However they are worded, all statements below give machine-learned estimates of the named method's results, not calculations or measurements. Some random noise has been added.

Next is the 1NN complex of F substituting for Ge with B substituting for Ge in Ge (Fd-3m) (remark: all defects neutral), where surrogate HSE06 puts the defect-defect binding energy at about 0.4 eV.
The predicted neutral complex binding energy for Ga substituting for Sc adjacent to Be at a site normally held by Sc in Sc2O3, using surrogate HSE06, is 0.7 eV.
For the Au interstitial at the interface that SiGe(001) forms with ScGe (remark: an idealized interface), surrogate r2SCAN gives the segregation energy (energy change on moving the dopant from inside the semiconductor to its most stable interface site) as about -0.99 eV.
With exchange and correlation described by surrogate r2SCAN, the interfacial work of separation for Pt(111) in contact with rhenium trioxide-type ReO3(110) across an interface containing 10.1 N atoms per square nanometre (remark: not checked against measurements) is 0.03 J/m2.
For the relaxed work of separation of Ag(001) on Ti-ended Mn5Si3-type Ti5Si3(0001) with 10.5 S atoms per square nanometre between them (remark: not checked against measurements), surrogate r2SCAN yields 0.5 J/m2.
Note on the Au(001)-on-Hf-ended SrHfO3(101) (orthorhombic perovskite structure) interface carrying Mg at a coverage of 0.38 ML (remark: this method failed a lab check: a work of adhesion's change between two substrates): interfacial work of separation (both surfaces relaxed, impurity retained by the one that binds it more strongly) with surrogate r2SCAN+rVV10 is 2.11 J/m².
For reference, the surrogate r2SCAN+rVV10 separation energy per unit area (after relaxation, impurity kept on the side that minimizes the energy) for NiAl(110) deposited over 4.3e14 atoms/cm² of Cl on rutile-type MgF2(100) (remark: this method failed a lab check: a work of adhesion's change between two substrates) is about 0.30 J/m2.
With exchange and correlation described by surrogate HSE06, the binding energy (neutral pair relative to its separate neutral parts, positive if bound) for interstitial Ti immediately neighbouring a single Ca atom replacing Cd in zinc-blende CdTe is 0.18 eV.
The predicted defect-defect binding energy for one Ba atom in place of a host Si atom directly beside one Ru atom in an interstitial position in SiGe, ordered as zinc blende (the real alloy is random) (remark: all defects neutral), using surrogate HSE06, is about 2.2 eV.
For the Mg_Si substitutional defect at the interface of NbB2 (AlB2 type) on Si(110) (remark: an idealized interface), the dopant segregation energy (positive if the dopant prefers the semiconductor interior to every interface site) at the surrogate r2SCAN level of theory is -3.1 eV.
What does surrogate r2SCAN+rVV10 give for the relaxed work of separation (cost per unit area of detaching the film, with the impurity on the more favourable face) of an interface holding 11.0 atoms/nm² of C between Sn(100) and Fe2P-type Pd2Si(10-11) (remark: this method has passed no lab check, and failed one on pairs that react)? 1.0 J/m².
For an overlayer of Ta(110) on M′-fergusonite-type YTaO4(010) with P at an areal density of 4.7 nm^-2 at the buried interface (remark: this method failed a lab check: a work of adhesion's change between two substrates), we find the surrogate r2SCAN+rVV10 relaxed work of separation to be 0.7 J/m².
The predicted interface segregation energy (lowest-energy interface site minus semiconductor bulk site) for an interface between GdSi2 and Si(001) containing Zn substituting for Si (remark: an idealized interface), using surrogate r2SCAN, is about -2.25 eV.
System: the Co(0001)/X1 oxyorthosilicate-type La2SiO5(100) interface with 0.15 ML of Si (remark: not checked against measurements); functional: surrogate r2SCAN; relaxed interfacial work of separation: 1.4 J/m².
Turning to an interstitial Ni atom at the amorphous Dy0.9Si0.1O1.55/SiGe(001) interface (remark: an idealized interface; a learned potential made the glass), the surrogate r2SCAN bulk-to-interface segregation energy amounts to about -0.5 eV.
With the surrogate HSE06 functional, the interstitial binding energy (relative to the existing neutral cluster and a distant neutral interstitial, positive if bound) for the defect in Ge made by adding a single Zn interstitial to a vacancy with three Mg on neighbouring lattice sites works out to about 2.57 eV.
